The ML-estimated highest phonon frequency ω_max of SrLiAs0.25Sb0.75 is close to 402 cm^-1.
The ML-estimated highest phonon frequency ω_max of NaCr3Cl10 is close to 390 cm^-1.
The ML-estimated highest phonon frequency ω_max of Pb0.01Sn0.99S2 is close to 356 cm^-1.
The ML-estimated highest phonon frequency ω_max of CaY2CdO5 is close to 590 cm^-1.
The ML-estimated highest phonon frequency ω_max of ErGe2Ru2 is close to 297 cm^-1.
The ML-estimated highest phonon frequency ω_max of Cs3CaCr2Re3O16 is close to 979 cm^-1.